Machine-learning estimates, not calculations

With ML-predicted hybrid DFT (HSE06), we obtain for the Re-Ca pair (ReHf–CaHf) in monoclinic hafnium oxide (P21/c) (remark: shallow levels aren't counted) a (2-/3-) thermodynamic transition level above the valence band edge of 5.31 eV.

Calculations on the Be-As pair (BeSi–AsSi) in beta-silicon nitride with ML-estimated hybrid DFT (HSE06) (remark: shallow levels aren't counted) yield a (0/-) thermodynamic transition level above the valence band edge of 0.88 eV.

With surrogate hybrid DFT (HSE06), we obtain for the Ta-Sc pair (TaSi–ScZr) in zircon-type ZrSiO4 a pairing energy (energy cost of separating the pair) for (Sc_Zr-Ta_Si)^2- from Sc_Zr^- + Ta_Si^- of 0 eV.

Calculations on the vacancy-Mo pair (VO–MoIn) in bixbyite indium oxide with estimated hybrid DFT (HSE06) yield a pairing energy (energy cost of separating the pair) for Fermi level at the host's own trapped hole's level of -1.91 eV.

Calculations on a lanthanum divacancy (VLa–VLa) in rhombohedral lanthanum aluminate with ML-predicted hybrid DFT (HSE06) yield a pairing energy (energy cost of separating the pair) for n-type limit, EF = Ec of -1.33 eV.

Calculations on Y on Ga's site next to interstitial K in wurtzite GaN (P63mc) with surrogate hybrid DFT (HSE06) yield a pairing energy (energy cost of separating the pair) for EF = Ev + Eg/2 of 0.11 eV.

With ML-estimated hybrid DFT (HSE06), we obtain for the Zr-Na pair (ZrCa–NaCa) in α-calcium fluoride a pairing energy (energy cost of separating the pair) for neutral pair from neutral constituents of 7.05 eV.

With surrogate hybrid DFT (HSE06), we obtain for Ta on W's site next to Ti on W's site in 2H-WSe2 (P63/mmc) (remark: shallow levels aren't counted) a (0/-) thermodynamic transition level above the valence band edge of 0.13 eV.

With surrogate hybrid DFT (HSE06), we obtain for the H-Ca pair (H_i–Ca_Al) in theta-alumina (remark: shallow levels aren't counted) a (0/2-) thermodynamic transition level above the valence band edge of 4.98 eV.

Calculations on Mn migration by the vacancy mechanism in SiC (F-43m) (3C, on Si's site, paired with a vacancy of Si, charge -1) with ML-predicted hybrid DFT (HSE06) yield a migration barrier of 4.79 eV.

Calculations on the Cr-Ge pair (Cr_i–Ge_Ga) in IGZO (P2/m) (chemically ordered alloy) with ML-hybrid DFT (HSE06) (remark: shallow levels aren't counted) yield a (4+/3+) thermodynamic transition level below the conduction band edge of 2.12 eV.

Calculations on the O-Cd pair (O_i–Cd_Hf) in hafnium silicate (I41/amd) with estimated hybrid DFT (HSE06) (remark: shallow levels aren't counted) yield a (+/0) thermodynamic transition level above the valence band edge of 0.33 eV.

With estimated hybrid DFT (HSE06), we obtain for the Na-As pair (NaSr–AsO) in antiferrodistortive strontium titanate a pairing energy (energy cost of separating the pair) for neutral pair from neutral constituents of 1.97 eV.

With ML-predicted hybrid DFT (HSE06), we obtain for migration of the B interstitial in ordered zincblende In0.5Ga0.5As (P-4m2) (singly negative) a migration barrier of 1.03 eV.

With surrogate hybrid DFT (HSE06), we obtain for the N-vacancy pair (N_i–V_Ge) in diamond-cubic germanium a pairing energy (energy cost of separating the pair) for (V_Ge-N_i)^0 from V_Ge^- + N_i^+ of 2.21 eV.

Calculations on the Se-Re pair (SeO–ReSi) in alpha-quartz silica (P3221) with estimated hybrid DFT (HSE06) (remark: shallow levels aren't counted) yield a (3+/2+) thermodynamic transition level above the valence band edge of 0.68 eV.

With estimated DFT (r2SCAN), we obtain for migration of the Ge interstitial in rhombohedral lithium tantalate (R3c) (doubly positive) a migration barrier of 1.49 eV.

With ML-predicted DFT (r2SCAN), we obtain for vacancy-mediated W diffusion on the Al sublattice in zincblende aluminum arsenide (F-43m) (net charge 0) a migration barrier of 2.15 eV.

Calculations on vacancy-mediated Se diffusion on the Ru sublattice in hcp ruthenium (P63/mmc) with estimated DFT (r2SCAN) yield a migration barrier of 2.06 eV.

Calculations on interstitial Cr next to interstitial Cr in diamond cubic Si (Fd-3m) with ML-hybrid DFT (HSE06) (remark: shallow levels aren't counted) yield a (2+/+) thermodynamic transition level above the valence band edge of 0.51 eV.

With ML-predicted hybrid DFT (HSE06), we obtain for the Lu-F pair (LuGe–FO) in α-quartz germanium dioxide (P3121) (remark: shallow levels aren't counted) a (2+/+) thermodynamic transition level above the valence band edge of 0.47 eV.

Calculations on the Zr-Sc pair (ZrZn–ScZn) in zincblende zinc selenide with ML-estimated hybrid DFT (HSE06) (remark: shallow levels aren't counted) yield a (3+/2+) thermodynamic transition level above the valence band edge of 1.47 eV.

Calculations on the Na-Cl pair (Na_i–Cl_As) in zincblende gallium arsenide with ML-predicted hybrid DFT (HSE06) yield a pairing energy (energy cost of separating the pair) for (Cl_As-Na_i)^3+ from Cl_As^2+ + Na_i^+ of -0.6 eV.

With ML-estimated hybrid DFT (HSE06), we obtain for Ca on Zr's site next to Si on Hf's site in HfZrO4 (Pc) (an ordered alloy) a pairing energy (energy cost of separating the pair) for n-type limit, EF = Ec of -0.24 eV.